Machine-learning estimates (not first-principles results):

## tetragonal TlInPuCl6 (P4/mnc, No. 128)
ML-r2SCAN+U results
energy of formation: -1.70 eV per atom

## triclinic Ni21OsO22 (P-1, No. 2)
ML-r2SCAN+U results
energy of formation: -1.15 eV per atom

## orthorhombic ZnYAgSe3 (Cmcm, No. 63), Zr-for-Y substitution
ML-r2SCAN+rVV10 with HSE06 band edges results
remark: further charges may be stable
transition level above valence band (+1/0): 1.50 eV

## orthorhombic La2CeYN4 (Cmmm, No. 65)
ML-r2SCAN results
shear modulus: 80 GPa

## GaN with an a-Nb0.8Zr0.2O2.06N0.23 overlayer
ML-r2SCAN with hybrid band edges results
remark: a learned potential made the glass; this method failed a lab check
electron barrier: 0.60 eV

## monoclinic Ag3SbSe2S2 (C2, No. 5), Ba-for-Ag substitution
ML-HSE06 results
remark: further charges may be stable
transition level above valence band (+1/0): 1.07 eV

## orthorhombic Sr2NiTi3 (Pmm2, No. 25), Ti vacancy diffusion, path: the easiest
ML-r2SCAN on a learned potential's paths results
migration barrier: 0.80 eV

## trigonal Cs3AcSb2O6(10-12) slab (P-3m1, No. 164), from the bulk band edges
ML-r2SCAN+rVV10 results
ionization potential: 4.23 eV

## monoclinic Sb2S3 (antimony trisulfide) (P2_1/c, No. 14)
ML-r2SCAN+U results
predicted band gap: 1.87 eV

## antifluorite dicalcium germanide
ML-r2SCAN results
bulk modulus: 37.6 GPa

## β-(AlxIn1−x)2O3 (x = 0.75)/β-Al0.5In0.25Ga1.25O3 heterojunction, (−201) orientation, at the in-plane lattice constant of β-Al0.5Ga1.5O3
an ML model of a dielectric-dependent hybrid with spin–orbit coupling results
remark: this method failed a lab check
hole barrier from the first layer into the second: -0.18 eV

## a-Ge13Sb9Te56Se22
ML-r2SCAN+D3 results
remark: a learned potential made the glass
formation energy: 0.00 eV/atom

## amorphous Si67Mg24Sc9 oxynitride with 15% N
an ML model of a learned potential results
density: 2.65 g/cm³

## Mo(111) [Im-3m] grown on NaCl(110) [Fm-3m]
ML-r2SCAN+rVV10 results
remark: this method failed a lab check
work of separation: 0.81 J/m²

## BaZr/a-Al2O3
ML-r2SCAN results
remark: a learned potential made the glass; this method failed a lab check
effective work function: 3.26 eV

## tetragonal NaZnSiO2(BO3) (I4, No. 79), antisite B on the Zn sublattice
ML-HSE06 results
remark: further charges may be stable
transition level above valence band (0/-1): 5.28 eV

## tetragonal CaCu2O4 (I4_1/a, No. 88)
ML-r2SCAN results
remark: without LO-TO splitting
top optical phonon: 672 cm⁻¹

## orthorhombic MgFeO3(103) slab (Pnma, No. 62)
ML-r2SCAN results
work function: 6.22 eV

## C11H11N3O4 (P-1)
ML-r2SCAN+rVV10 results
predicted band gap: 2.08 eV

## film of Sb2Te(0001) [P-3m1] on BaAu2O4(110) [I4_1/a]
ML-r2SCAN+rVV10 with HSE06 band edges results
remark: this method failed a lab check
electron barrier: 0.99 eV

## parsonsite (Pb2UO2(PO4)2), neutral U vacancy, U-rich limit
ML-r2SCAN results
defect formation energy: 15.41 eV

## KSrMoF6 (P-31c)
ML-r2SCAN+U+rVV10 and HSE06 results
electronic permittivity: 2.02

## amorphous 30.7Nb2O5–56.2TiO2–13.1TeO2 (mol%)
ML-r2SCAN+rVV10 results
remark: a learned potential made the glass
formation energy: -2.86 eV/atom

## MgAl2O4(001) (spinel structure)/Ga(010) interface
ML-r2SCAN+rVV10 with HSE06 band edges results
electron barrier: 3.75 eV

## orthorhombic SrMgSi(001) slab (Pnma, No. 62)
ML-PBEsol results
work function: 2.20 eV

## hexagonal Nb3ZnC2 (P6_3/mmc, No. 194)
ML-r2SCAN results
shear modulus: 118 GPa

## film of V3Si(100) [Pm-3n] on Ba3In2O6(001) [I4/mmm]
ML-r2SCAN+rVV10 with HSE06 band edges results
remark: this method failed a lab check
electron barrier: -0.38 eV

## orthorhombic Ba2BeAs2(010) slab (Ibam, No. 72)
an ML model of the study of adsorption in HSE06 (starting from r2SCAN+rVV10's structures) results
adsorption energy of CO by HSE06: -0.43 eV

## Ga2O3(100) (β-gallia structure)/NiAl(110) interface
ML-r2SCAN+rVV10 results
remark: this method failed a lab check
work of separation: 0.86 J/m²

## triclinic Mg4Al8SnGe3N16 (P-1, No. 2)
ML-r2SCAN results
electronic permittivity: 4.50

## Bi-doped Pd at 550 K
ML-r2SCAN results
free energy of segregation to grain boundaries: -0.42 eV

## orthorhombic Y3Cd2Ni2 (Cmmm, No. 65)
ML-r2SCAN results
plasma frequency: 3.82 eV